Estimates, from a fitted model

# ML-estimated index of refraction; ML-estimated fusion temperature [K]; ML-estimated Debye temperature Θ_D [kelvin]; ML-estimated band-gap energy [electron volts]; ML-estimated enthalpy of formation from the elements [eV/atom]
FeNbS4 3.52, 1362, 310, 0.73, -0.87
Bi4Fe3O12Y 2.55, 1356, 325, 2.19, -1.78
PRhO4 2.17, 1306, 485, 2.48, -1.79
Al2Mn3Ge3O12 1.88, 1764, 607, 4.01, -2.44
As2GdO8Sc 1.86, 1753, 467, 5.38, -2.63
BaMgNi(PO4)2 1.69, 1634, 470, 4.51, -2.75
BaCaHfSnO6 1.99, 2479, 491, 4.59, -3.16
LiScSi2S6 2.31, 1247, 333, 2.77, -1.31
Si0.87Cd0.13O2 1.56, 1508, 557, 6.33, -2.95
YbH3B0.02C0.98N3 1.97, 998, 357, 2.88, -0.59
Mg0.098Zn0.5Fe2Cu0.4Ni0.002O4 2.37, 1602, 519, 1.78, -1.67
O3PbPd 3.11, 1251, 272, 1.12, -0.79
Cs3FeS6N6 1.98, 568, 168, 2.08, -0.20
Na6S2BrO8F 1.47, 1040, 360, 6.32, -2.12
H8PdI6N2 2.27, 489, 143, 1.31, -0.32
Hf3Mn2F16 1.42, 1238, 319, 6.28, -3.68
CsYH2C2SO9 1.58, 844, 291, 6.48, -1.95
La4N2Te3 2.97, 1823, 202, 1.45, -1.82
Sc0.99Y0.01PO4 [I41/amd] 1.84, 1857, 720, 7.08, -3.28
YAsF8 1.36, 545, 274, 7.06, -3.06
K2Ca2HgW3O13 1.94, 1236, 283, 3.72, -2.38
CsMgF3 1.45, 1124, 324, 10.45, -3.56
SrBBrS2 2.00, 964, 221, 3.66, -1.49
Na3MnVRuO7 2.03, 1211, 393, 1.56, -2.02